# Surrogate-model predictions for known or invented materials (not first-principles results)

Sc2Cr5C3N2 (R3m), (11-20) surface by ML-DFT-r2SCAN => E$_{vac}$ − E$_F$ 3.77 eV
Ti-Zr-Ca metallic glass (24 at.% Zr and 22 at.% Ca, balance Ti) by ML-DFT-r2SCAN (remark: a learned potential made the glass) => mass density 3.92 g/cc
titanium tin oxide Ti$_6$Sn$_2$O (P4/mnc) by ML-DFT-r2SCAN => shear modulus 41.4 GPa
interface of La$_{0.5}$Y$_{0.5}$ScO$_3$ with LaGa$_{0.25}$Sc$_{0.75}$O$_3$ on SrTiO$_3$(001) by an ML model of a dielectric-dependent hybrid + spin-orbit coupling (remark: this method failed a lab check) => valence band lineup (La$_{0.5}$Y$_{0.5}$ScO$_3$ measured from LaGa$_{0.25}$Sc$_{0.75}$O$_3$) -0.01 eV
bilayer MgIn2Se4 by ML-r2SCAN+rVV10 (remark: this method failed a lab check) => W$_{sep}$ 0.256 J m⁻²
Rh6IrZn (C2/m) by ML-DFT-r2SCAN => ω$_p$ 4.08 eV
corundum-type Ga$_2$O$_3$(0001)/Cu$_3$Au(111) interface by ML-r2SCAN+rVV10 with HSE06 band edges => E$_c$ − E$_F$ at the interface 1.96 eV
Ta$_2$Se/monolayer BiOBr junction by ML-r2SCAN+rVV10 => W$_{ad}$ (unrelaxed) 0.27 J m⁻²
a-Al$_2$O$_3$/AgCa interface by ML-DFT-r2SCAN (remark: a learned potential made the glass; this method failed a lab check) => effective workfunction Φ$_{eff}$ 3.31 eV
Sb(0001) on KCl(110) (rock salt structure) by ML-r2SCAN+rVV10 with HSE06 band edges => E$_c$ − E$_F$ at the interface 3.51 eV
KTl$_2$PO$_4$ (Pmn2$_1$), (100) slab, from the bulk band edges by ML-r2SCAN+rVV10 => ionisation energy 5.01 eV
tetragonal GeO$_2$(110)/orthorhombic BaTiO$_3$(010) by ML-r2SCAN+rVV10 (remark: this method failed a lab check) => ideal work of separation 1.46 J m⁻²
palladium manganese oxide Pd$_7$MnO$_8$ (Fm$\bar{3}$m) by ML-r2SCAN+U => shear modulus 36.7 GPa
Ba$_{13}$Mn$_8$Si$_6$As$_{22}$ (I$\bar{4}$2m) by ML-r2SCAN+rVV10 => effective mass of electrons 1.25 m0
C$_{12}$H$_{13}$AsO$_2$ (P2$_1$) by ML-r2SCAN+rVV10 => effective mass of electrons 5.2 m0
copper niobium oxide CuNb$_2$O$_6$ (C2) by ML-r2SCAN+U => compression modulus 131 GPa
a-Bi-Ti-O (cation ratio Bi:Ti = 97:3) by ML-r2SCAN with HSE06's shift (remark: a learned potential made the glass; this method failed a lab check) => predicted optical band gap (Tauc) 2.96 eV
BaWO$_4$(101)/W(110) interface by ML-r2SCAN+rVV10 with HSE06 band edges => E$_c$ − E$_F$ at the interface 1.73 eV
interface of CdSSe (Se content 31.25%) with In$_{0.6875}$Al$_{0.125}$Ga$_{0.1875}$As on InP(001) by ML-HSE06 + spin-orbit coupling (remark: this method failed a lab check) => valence band lineup (CdS$_{0.6875}$Se$_{0.3125}$ measured from In$_{0.6875}$Al$_{0.125}$Ga$_{0.1875}$As) -1.10 eV
barium gallium arsenide Ba$_3$Ga$_2$As$_4$ (Pnma) by ML-DFT-HSE06 => predicted band gap 1.35 eV
amorphous Sb29Si10Se39Te22 by ML-DFT-HSE06 (remark: a learned potential made the glass) => predicted E$_{gap}$ (excl. tail states) 1.85 eV
Ca7Be22TcGe14Cl35 (P3m1) by ML-DFT-r2SCAN => predicted band gap 0.80 eV
manganese aluminum fluoride MnAlF$_5$ (Immm) by ML-DFT-HSE06 => clamped-ion dielectric permittivity ε(∞) 2.02
α-Ti$_3$SiC$_2$(0001)/tetragonal AgGaSe$_2$(110) interface by ML-r2SCAN+rVV10 with HSE06 band edges (remark: this method failed a lab check) => E$_c$ − E$_F$ at the interface -0.11 eV